Estimates, from a fitted model

For each compound: ML-estimated volume per atom [Å³ per atom]; ML-estimated bulk modulus [GPa]; ML-estimated formation enthalpy [eV/atom]; ML-estimated linear expansion coefficient [10⁻⁶/K]
Tl2MoBrF6 = 21, 15.0, -2.14, 27.6
Ba2CoAs2O9 = 15.4, 67, -2.17, 12.6
MnC2Te2O6F6 = 14.2, 26.9, -1.75, 19.4
GaTl5Te4 = 32, 22.2, -0.33, 19.8
Zn2VClO7 = 13.5, 44.9, -1.44, 17.0
Mo6AgCaAs8P = 17.7, 137, -0.42, 9.7
Al14Mg20K3 = 22, 45.4, -0.06, 22.1
SOF4 = 14.8, 6.7, -1.77, 36.9
Ni3PrB2 = 12.1, 160, -0.45, 10.6
MoCs2Br6 = 34, 12.2, -1.39, 34.7
HoK2CsAs2O8 = 17.0, 48.2, -2.35, 20.4
PAuIF3 = 22, 13.1, -1.45, 26.2
Tm9Fe10Si10 = 16.8, 115, -0.64, 10.7
GaHF2 = 13.5, 13.4, -1.80, 31.5
H8C4SeO2F4 = 10.3, 11.3, -0.76, 30.3
Cr3Sr5IO12 = 13.9, 110, -2.64, 12.6
CP4H7O6S11 = 17.4, 11.7, -0.77, 25.5
SnTi2N = 14.4, 161, -1.15, 10.3
GaCO3 = 9.7, 117, -1.77, 11.0
Na2Os3H3C3S4O6 = 16.0, 25.8, -0.81, 20.3
NiYbH3SO7 = 10.1, 69, -1.89, 10.6
tetragonal KAg2O4P [#121] = 14.4, 71, -1.70, 15.6
PbTaNaS4 = 23, 35.2, -1.00, 18.5
NiH6C4N2Cl2O2 = 11.6, 18.0, -0.44, 22.4
MgAs2F12 = 13.5, 16.0, -2.54, 24.1
Ti6LiN4 = 11.4, 194, -1.48, 9.3
CdCsC3S3Sb3 = 27, 16.3, -0.05, 19.2
Sb2NiPb3O9 = 13.3, 105, -1.44, 11.8
monoclinic Ir3V2Nb2 [#12] = 15.0, 268, -0.43, 8.1
GaZn2NaSe4 = 24, 45.5, -0.92, 11.2
Cu2Ga2Se7 = 23, 38.4, -0.43, 11.5
O3P11 = 19.9, 19.5, -0.54, 13.9